Learned estimates of DFT results for materials that may not exist (not first-principles results).

According to ML-r²SCAN+rVV10 with HSE06 band edges, the BaAgSb(10$\bar{1}$0)/GeS(001) heterojunction has a valence offset (film less substrate) of 1.07 eV. According to ML-r²SCAN+rVV10 with HSE06 band edges, the 4H SiC(10$\bar{1}$0)/rhombohedral Ga$_{2}$O$_{3}$(10$\bar{1}$1) heterojunction has a valence offset (film less substrate) of 2.76 eV. According to ML-r²SCAN+rVV10 with HSE06 band edges, the rhombohedral GeTe(11$\bar{2}$0)/CuInSe$_{2}$(103) heterojunction has a valence offset (film less substrate) of 0.58 eV. At the ML-r²SCAN+rVV10 with HSE06 band edges level, the VFeSb(110)/InPS$_{4}$(100) heterojunction shows a valence offset (film less substrate) of 1.26 eV. At the ML-r²SCAN+rVV10 with HSE06 band edges level, the TaBO$_{4}$(110)/As$_{2}$Te$_{3}$(001) heterojunction shows a valence offset (film less substrate) of -4.37 eV. According to ML-r²SCAN+rVV10 with HSE06 band edges, the CaMg$_{2}$N$_{2}$(0001)/MgPdF$_{6}$(01$\bar{1}$2) heterojunction, lattice match 2 has a valence offset (film less substrate) of 2.84 eV. According to ML-r²SCAN+rVV10 with HSE06 band edges, the Sr$_{3}$As$_{4}$(110)/hexagonal CdSe(0001)A heterojunction has a valence offset (film less substrate) of 0.89 eV. At the ML-r²SCAN+rVV10 with HSE06 band edges level, the MgF$_{2}$(110)/Ba$_{2}$HfS$_{4}$(001) heterojunction, lattice match 2 shows a valence offset (film less substrate) of -5.06 eV. At the ML-r²SCAN+rVV10 with HSE06 band edges level, P63/m PrBr3(10-10) on I-42d CuAlS2(110) (remark: 4f levels left out) shows a valence offset (film less substrate) of -1.67 eV. At the ML-r²SCAN+rVV10 with HSE06 band edges level, the monoclinic HfZrO$_{4}$(001) [ferroelectric hafnia (100)]/CaO(100) heterojunction shows a valence offset (film less substrate) of -0.89 eV. At the ML-r²SCAN+rVV10 with HSE06 band edges level, the LiCl(100)/TlF$_{3}$(010) heterojunction shows a valence offset (film less substrate) of 2.65 eV. At the ML-r²SCAN+rVV10 with HSE06 band edges level, Pnma GeS(001) on C2 BaTi2O5(10-1) shows a valence offset (film less substrate) of 2.36 eV. According to ML-r²SCAN+rVV10 with HSE06 band edges, the ZrS$_{3}$(001)/Cs$_{2}$O(10$\bar{1}$4) heterojunction has a valence offset (film less substrate) of -1.20 eV. According to ML-r²SCAN+rVV10 with HSE06 band edges, the CoSb$_{3}$(110)/Te(10$\bar{1}$0) heterojunction has a valence offset (film less substrate) of -0.03 eV. According to ML-r²SCAN+rVV10 with HSE06 band edges, the MgTe(10$\bar{1}$0)/Sr$_{3}$SiO$_{5}$(110) heterojunction has a valence offset (film less substrate) of 0.76 eV. At the ML-r²SCAN+rVV10 with HSE06 band edges level, the Bi$_{2}$MgO$_{6}$(110)/MgI$_{2}$(01$\bar{1}$1) heterojunction, lattice match 3 shows a valence offset (film less substrate) of -1.25 eV. At the ML-r²SCAN+rVV10 with HSE06 band edges level, P31c Si3N4(10-10) on R-3c AlF3(0001), fit 2 shows a valence offset (film less substrate) of 4.89 eV. According to ML-r²SCAN+rVV10 with HSE06 band edges, R-3m RbLuO2(10-14) on P31c Si3N4(10-10) has a valence offset (film less substrate) of -0.69 eV. According to ML-r²SCAN+rVV10 with HSE06 band edges, the tetragonal BaTiO$_{3}$(100)/LaOF(001) heterojunction has a valence offset (film less substrate) of -0.43 eV. At the ML-r²SCAN+rVV10 with HSE06 band edges level, the HfGeTe$_{4}$(010)/AlAsO$_{4}$(01$\bar{1}$2) heterojunction shows a valence offset (film less substrate) of 4.33 eV. At the ML-r²SCAN+rVV10 with HSE06 band edges level, the AlO$_{2}$H(100)/Nb$_{2}$O$_{5}$(100) heterojunction shows a valence offset (film less substrate) of 0.05 eV. At the ML-r²SCAN+rVV10 with HSE06 band edges level, the Ta$_{3}$N$_{5}$(110)/TiO$_{2}$(110) [P4$_{2}$/mnm] heterojunction shows a valence offset (film less substrate) of 1.66 eV. At the ML-r²SCAN+rVV10 with HSE06 band edges level, the MoO$_{3}$(100)/RuGa$_{2}$(001) heterojunction shows a valence offset (film less substrate) of -2.95 eV. At the ML-r²SCAN+rVV10 with HSE06 band edges level, P4/mbm KAlF4(001) on R-3m CaCN2(01-12) shows a valence offset (film less substrate) of -3.27 eV. At the ML-r²SCAN+rVV10 with HSE06 band edges level, the TlBiTe$_{2}$(01$\bar{1}$2)/HfO$_{3}$(001) [P2$_{1}$/m] heterojunction, lattice match 2 shows a valence offset (film less substrate) of 3.22 eV. At the ML-r²SCAN+rVV10 with HSE06 band edges level, Fm-3m Xe(111) on Cc Ga2Se3(010) shows a valence offset (film less substrate) of -2.43 eV. At the ML-r²SCAN+rVV10 with HSE06 band edges level, the ZnGa$_{2}$Se$_{4}$(100)/Ge$_{2}$ON$_{2}$(010) heterojunction, lattice match 2 shows a valence offset (film less substrate) of 1.18 eV. At the ML-r²SCAN+rVV10 with HSE06 band edges level, P63/mmc InGaO3(0001) on P21/c TaON(100) shows a valence offset (film less substrate) of -1.28 eV. According to ML-r²SCAN+rVV10 with HSE06 band edges, the Na$_{2}$O(110)/Si(110) heterojunction, lattice match 3 has a valence offset (film less substrate) of -3.29 eV. According to ML-r²SCAN+rVV10 with HSE06 band edges, the GaSb(111)B/BaZnOS(001) heterojunction has a valence offset (film less substrate) of 1.77 eV. According to ML-r²SCAN+rVV10 with HSE06 band edges, the CeO$_{2}$(111)/InTaO$_{4}$(010) heterojunction has a valence offset (film less substrate) of 0.18 eV. According to ML-r²SCAN+rVV10 with HSE06 band edges, Pm-3m RbCaF3(110) on Fm-3m SnTe(100), fit 2 has a valence offset (film less substrate) of -6.09 eV.